ML-r2SCAN with HSE06's shift predicts that amorphous La62Lu27Al11 oxynitride with 48% N (remark: a learned potential made the glass; this method failed a lab check) has an estimated Tauc-plot optical bandgap of 2.85 eV.